Estimated by a model fitted to DFT

1. P-31m Ta2N(0001) on Pnma BaCO3(001): ML-r2SCAN+rVV10 (remark: this method failed a lab check: work of separation) work of separation 0.82 J/m²
2. P6_3/mmc Ti3Al(0001)/F-43m BP(111)B interface: ML-r2SCAN+rVV10 (remark: this method failed a lab check: work of separation) work of separation 2.76 J/m²